Wherever a method is named below, the value is a machine-learned estimate of what it would give, not a calculation or measurement. Some random noise has been added.

Turning to a single Ti interstitial at the buried interface of In-covered Si(111) (remark: an idealized interface), the surrogate r2SCAN interfacial dopant segregation energy amounts to -0.3 eV.
If you need the segregation energy per atom (most stable interface position minus a position inside the semiconductor) for one Hf atom in an interstitial position placed at the Er3Si5-on-Ge(001) interface (remark: an idealized interface), surrogate r2SCAN gives -1.9 eV.
For In(101) on TaN-ended ε-Fe2N-type Ta2N(11-21) with Si at a coverage of 0.82 ML between them (remark: this method has passed no lab check, and failed one on pairs that react), the surrogate r2SCAN+rVV10 film-substrate work of separation (including relaxation, with the impurity remaining on the surface where it is more stable) is 1.16 J/m².
Surrogate HSE06 | a complex of a single Cr atom replacing Ga and the Pd-on-Ga substitution at nearest-neighbour separation in GaSb (F-43m) (remark: all defects neutral) | pair binding energy | 0.50 eV
We consider the Cr(110)/KCl(110) (rock salt structure) stack with 9.1 atoms of B per square nanometre between the layers (remark: not checked against measurements), for which the surrogate r2SCAN relaxed work of separation (cost per unit area of detaching the film, with the impurity on the more favourable face) is about 0.3 J/m2.
Surrogate r2SCAN+rVV10 predicts the work of separation (relaxed, with the impurity staying on whichever surface gives the lower energy) for an overlayer of Ta(110) on C-ended antiperovskite-type Ti3AlC(111) with 13.9 F atoms per square nanometre at the buried interface (remark: this method has passed no lab check, and failed one on pairs that react) to be 1.8 J/m².
With the surrogate HSE06 functional, the defect-pair binding energy for a single N interstitial and B at a site normally held by Ti on neighbouring sites in tetragonal SrTiO3 (remark: all defects neutral) works out to about 1.1 eV.
As for the Cu interstitial at an interface site in the amorphous TiZrO4/Ge(001) stack (remark: an idealized interface; a learned potential made the glass), the interfacial segregation energy (energy at the preferred interface site, taking the semiconductor interior as zero) with surrogate r2SCAN comes out at about -1.2 eV.
Question: For the Zr_i defect at the boundary between Si(111) and a film of Sc5Si3 (Mn5Si3 type) (remark: an idealized interface), what is the segregation energy (minimum dopant energy over interface sites minus its energy within the semiconductor) in surrogate r2SCAN? Answer: about -2.2 eV.
For the 1NN complex of the Co_Sr substitutional defect with the N-on-O substitution in tetragonal SrTiO3 (remark: all defects neutral), the pairwise binding energy at the surrogate HSE06 level of theory is about 2.5 eV.
